Output of a DFT surrogate for known or invented materials:

crystal, space group, system, functional, heat of solution with respect to the pure elemental solute [eV]
Ni, P63/mmc, dilute Ge solute, ML-DFT-r2SCAN, -0.77